Estimated by a model fitted to DFT

With ML-HSE06, we obtain for one Ni atom in place of a host Si atom and substitutional Sn on the C site side by side in 4H-SiC in P63mc (remark: shallow levels aren't counted) a -1/-2 level relative to the VBM of 2.45 eV.